A fitted model's guesses for materials that may not exist

According to ML-r2SCAN+U, Na2CuSiO4 (space group P42/m, #84) (temperature: 300 K) has an isotope-pure lattice thermal conductivity (LTC) of 3.21 W/m·K.
According to ML-r²SCAN, ZnBe2Se3 (space group Cc, #9) (temperature: 300 K) has an isotope-pure lattice thermal conductivity (LTC) of 21.5 W/m·K.